# Estimates from a network trained on simulations for known or invented materials

crystal & space group & system & functional & remark & result \\
\hline
CuPd (110)/V-terminated V3Si (111) & - & - & ML-r2SCAN+rVV10 & this method failed a lab check & reversible work per unit area to separate the interface into two free surfaces 4.0 J/m² \\
VNi2Ga on H-terminated diamond(001) & - & - & ML-r2SCAN with HSE06 band edges & this method failed a lab check & Schottky barrier Φn 4.9 eV \\
Na3AuO & No. 221 & - & ML-r2SCANh & - & εs 13 \\
Mg2NiIrGe2 & Ibam & - & ML-r²SCAN & - & estimated energy band gap 0.0 eV \\
Bi2TiO5 & No. 36 & (311) face & ML-r²SCAN & - & E_surf 0.7 J/m² \\
Hf5Al2C3 & R-3m & - & ML-r²SCAN & - & E_f -0.8 eV atom⁻¹ \\
a-Te-Se-As-Sb (19 at.% Se, 15 at.% As and 4 at.% Sb, balance Te) & - & - & ML-r2SCAN+D3 & a learned potential made the glass & estimated band gap excluding tail states 1.0 eV \\
C5A3 (Ca5Al6O14) & - & Ca-on-Al antisite, growth conditions giving the lowest defect formation energy & ML-r2SCAN with HSE06 band edges & further charges may be stable & formation energy with the Fermi level at midgap 1.8 eV \\